Machine-learning estimates, not calculations

{"compound": "V(110) on Sc2Si2O7(110) (thortveitite structure)", "method": "surrogate r2SCAN+rVV10", "remark": "this method failed a lab check: a work of adhesion's change between two substrates", "work of separation [J m-2]": 1.7}